| Crystal | Symmetry | Method | Total (electronic + ionic) dielectric constant |
|---|---|---|---|
| Cs4AgAuSb2 | C2/m | ML-DFT (r2SCAN) | 12 |
| Mg2GeO4 | Cmmm | ML-DFT (r2SCAN) | 9 |
| La4Al3BiSe12 | P-1 | ML-r2SCAN and r2SCAN+rVV10 | 20 |
| GdB3O6 | C2/c | ML-r2SCAN, with HSE06's ε∞ | 9 |
| CdAu2F8 | P4/mcc | ML-r2SCAN and r2SCAN+rVV10 | 4.9 |
| LiNi(SO4)F | C2/c | ML-r2SCAN and HSE06 | 7 |
| RbSbF6 | R-3 | ML-DFT (r2SCAN) | 4.8 |
| Ba7PbMn6O20 | Cm | ML-r2SCAN+U and HSE06 | 23 |